Estimated by a model fitted to DFT

Within surrogate r2SCAN+rVV10, hexagonal LaSeF(10-10)/tetragonal AlInP2(001) [zincblende (100)] is found to have an interfacial work of separation of 0.63 J/m2.

Within surrogate r2SCAN+rVV10, cubic Mo3Si(100)/bcc Nb(100) is found to have an interfacial work of separation of 4.67 J/m2.

Fm-3m BaS(100) on P-3m1 MgO2H2(0001) was studied in surrogate r2SCAN+rVV10, where its interfacial work of separation equals 0.5 J/m2.

Na(110) on SiO2(101) (α-cristobalite structure) was studied in surrogate r2SCAN+rVV10 (remark: this method failed a lab check: a work of adhesion's change between two substrates), where its interfacial work of separation equals 0.35 J/m2.

P63/mmc Be(0001) on Ccce AuSn4(001) was studied in surrogate r2SCAN+rVV10, where its interfacial work of separation equals 1.36 J/m2.

Within surrogate r2SCAN+rVV10, cubic CaSe(100)/MoSi2-type OsAl2(001) is found to have an interfacial work of separation of 0.73 J/m2.

Within surrogate r2SCAN+rVV10, tetragonal Y2BiO2(101)/cubic Fe(100) is found to have an interfacial work of separation of 1.56 J/m2.

P-6m2 LiPd(10-10) on R-3m KErS2(0001) was studied in surrogate r2SCAN+rVV10 (remark: this method failed a lab check: work of separation), where its interfacial work of separation equals 0.39 J/m2.

fcc Al(100)/monoclinic Ir4Si5(001) was studied in surrogate r2SCAN+rVV10, where its interfacial work of separation equals 2.86 J/m2.

hexagonal Pm(0001)/hexagonal InN(0001)A was studied in surrogate r2SCAN+rVV10 (remark: this method failed a lab check: work of separation), where its interfacial work of separation equals 3.54 J/m2.

Within surrogate r2SCAN+rVV10, orthorhombic YSi(111)/cubic Rb2S(110) (remark: this method failed a lab check: work of separation) is found to have an interfacial work of separation of 0.71 J/m2.

F-43m AlSb(111)B on Fm-3m PbS(111) was studied in surrogate r2SCAN+rVV10, where its interfacial work of separation equals 1.17 J/m2.

Within surrogate r2SCAN+rVV10, orthorhombic BaAu2P4(001)/tetragonal CdZnTe2(100) [zincblende (110)] is found to have an interfacial work of separation of 0.63 J/m2.

Heusler Co2FeSi(111)/tetragonal Nb4O5(201) was studied in surrogate r2SCAN+rVV10, where its interfacial work of separation equals 2.72 J/m2.

cubic InAs(110)/rhombohedral NdAlO3(11-20) was studied in surrogate r2SCAN+rVV10, where its interfacial work of separation equals 0.78 J/m2.

tetragonal MoSi2(001)/tetragonal Hf3Si2(100) was studied in surrogate r2SCAN+rVV10, where its interfacial work of separation equals 3.55 J/m2.